# Estimates from a network trained on simulations for known or invented materials (not simulated directly)

We ran ML-r²SCAN+D3 on amorphous Ge21Sb22Te57 (remark: a learned potential made the glass) and found that its formation energy is 0.02 eV/atom.